Surrogate-model predictions

ML-estimated r2SCAN+rVV10 run on LaRh₂(100) (Fd3̄m) on top of LaZn(110) (Pm3̄m) finished: work of interfacial separation = 2.8 J m-2
ML-estimated r2SCAN+rVV10 run on CuAl2-type Mo₂B(101) covered by CuPd(110) (remark: this method has passed no lab check, and failed one on pairs that react) finished: work of separation (WoS) = 4.07 J m-2
ML-estimated r2SCAN+rVV10 run on PtGe₂(110) (Pnnm) on top of Zr₃Te(101) (I4̄) finished: work of interfacial separation = 2.61 J m-2
ML-estimated r2SCAN+rVV10 run on P-3m1 Co2AlSi2(0001) on R-3m TlSbTe2(0001) (remark: this method failed a lab check: work of separation) finished: work of interfacial separation = 0.47 J m-2
ML-estimated r2SCAN+rVV10 run on C(0001) (P6₃/mmc) on top of CuAl(101̄) (C2/m) finished: work of interfacial separation = 0.37 J m-2
ML-estimated r2SCAN+rVV10 run on Ba₂Nb₅O₉(001) (P4/mmm) on top of SrZrO₃(101) (Pnma) (remark: this method failed a lab check: work of separation) finished: work of interfacial separation = 2.6 J m-2
ML-estimated r2SCAN+rVV10 run on Ti₂C(100) (Fd3̄m) on top of KGa₃(112) (I4̄m2) (remark: this method failed a lab check: work of separation) finished: work of interfacial separation = 2.1 J m-2
ML-estimated r2SCAN+rVV10 run on LaRu₂(100) (Fd3̄m) on top of Fe(110) (Im3̄m) finished: work of interfacial separation = 3.58 J m-2
ML-estimated r2SCAN+rVV10 run on F-43m InAs(110) on Pm-3m Mg3NF3(100) finished: work of interfacial separation = 0.51 J m-2
ML-estimated r2SCAN+rVV10 run on Ti₃AlN(100) (Pm3̄m) on top of SrS(100) (Fm3̄m) (remark: this method failed a lab check: work of separation) finished: work of interfacial separation = 1.19 J m-2
ML-estimated r2SCAN+rVV10 run on Fd-3m LuIr2(110) on Pnma Sr3GeO(100) (remark: this method failed a lab check: work of separation) finished: work of interfacial separation = 2.42 J m-2
ML-estimated r2SCAN+rVV10 run on LaCd(100) (Pm3̄m) on top of MgO(100) (Fm3̄m) (remark: this method failed a lab check: work of separation) finished: work of interfacial separation = 0.51 J m-2